Estimated by a model fitted to DFT

## baddeleyite-type hafnium dioxide, substitutional tellurium impurity at the oxygen site complexed with a substitutional arsenic impurity at the hafnium site
ML-HSE06 results
remark: shallow levels aren't counted
transition level (1+/3+) above E_v: 1.66 eV